Rough figures, taken from calculations and perturbed at random

C (space group Fd-3m, no. 227), sulfur-tin pair (SC–SnC) by approximate hybrid DFT (HSE06) (remark: S_C–Sn_C(-1) has rearranged away from the named sites; the host may rearrange around S_C–Sn_C(-1); S_C–Sn_C(-1) may not be converged) => binding energy of the complex (S(C)′ + Sn(C)^{×} -> (S(C)-Sn(C))′, > 0 is attractive) 1.91 eV
ordered Hf0.5Zr0.5O2 (space group Pc, no. 7), lanthanum-magnesium pair (LaHf–MgHf), an ordered alloy by approximate hybrid DFT (HSE06) (remark: the host may rearrange around Mg_Hf(0)) => binding energy of the complex (La(Hf)′ + Mg(Hf)^{×} -> (La(Hf)-Mg(Hf))′, > 0 is attractive) 1.45 eV
beta-Si3N4 (space group P63/m), Al on Si's site next to Hf on Si's site by approximate hybrid DFT (HSE06) (remark: some electrons of Al_Si–Hf_Si(-3) may be the host's own; some electrons of Hf_Si(-2) may be the host's own) => binding energy of the complex (n-type limit, E_F = E_c, > 0 is attractive) -0.81 eV
wurtzite GaN, scandium-vacancy pair (ScGa–VN) by approximate hybrid DFT (HSE06) => binding energy of the complex (n-type limit, E_F = E_c, > 0 is attractive) 0.73 eV
h-BN, aluminum-boron pair (AlB–BN) by approximate hybrid DFT (HSE06) => binding energy of the complex (Al(B)^{×} + B(N)^{×} -> (Al(B)-B(N))^{×}, > 0 is attractive) 0.87 eV
zinc-blende Si0.5Ge0.5, germanium divacancy (VGe–VGe), an ordered alloy by approximate hybrid DFT (HSE06) (remark: v_Ge–v_Ge(0) can rearrange into a lower defect; v_Ge(0) can rearrange into a lower defect) => binding energy of the complex (p-type limit, E_F = E_v, > 0 is attractive) 1.62 eV
c-Si, platinum-vacancy complex (PtSi–VSi) by approximate hybrid DFT (HSE06) => binding energy of the complex (neutral defects, > 0 is attractive) 2.44 eV
tetragonal OSn, fluorine-indium pair (FO–InSn) by approximate hybrid DFT (HSE06) => binding energy of the complex (F(O)^{•} + In(Sn)′ -> (F(O)-In(Sn))^{×}, > 0 is attractive) 0.51 eV
β-Ga2O3 (space group C2/m, no. 12), oxygen divacancy (VO–VO) by approximate hybrid DFT (HSE06) => binding energy of the complex (V(O)^{×} + V(O)^{••} -> (V(O)-V(O))^{••}, > 0 is attractive) 0.94 eV
C-type O3Y2, zirconium-hydrogen pair (Zr(Y)–H(i)) by approximate hybrid DFT (HSE06) => binding energy of the complex (neutral defects, > 0 is attractive) 3.53 eV
2H-MoS2, chlorine-hydrogen pair (Cl(S)–H(i)) by approximate hybrid DFT (HSE06) => binding energy of the complex (p-type limit, E_F = E_v, > 0 is attractive) -0.46 eV
wurtzite AlN (space group P63mc), B on Al's site next to C on N's site by approximate hybrid DFT (HSE06) => binding energy of the complex (B(Al)^{•} + C(N)^{•} -> (B(Al)-C(N))^{••}, > 0 is attractive) 1.67 eV
zincite (OZn), lithium-lithium pair (Li(Zn)–Li(i)) by approximate hybrid DFT (HSE06) (remark: Li_Zn probably holds its hole too weakly here) => binding energy of the complex (E_F = E_v + E_g/2, > 0 is attractive) 0.89 eV
alpha-Ge, nitrogen-phosphorus pair (NGe–PGe) by approximate hybrid DFT (HSE06) => binding energy of the complex (E_F = E_v + E_g/2, > 0 is attractive) 1.13 eV
α-Al2O3 (space group R-3c), Ge on Al's site next to a vacancy of Al by approximate hybrid DFT (HSE06) (remark: Ge_Al–v_Al can rearrange into a lower defect; v_Al can rearrange into a lower defect) => binding energy of the complex (neutral defects, > 0 is attractive) 5.62 eV
cuprite Cu2O, nitrogen-vacancy pair (NO–VO) by approximate hybrid DFT (HSE06) => binding energy of the complex (N(O)′ + V(O)^{×} -> (N(O)-V(O))′, > 0 is attractive) 0.11 eV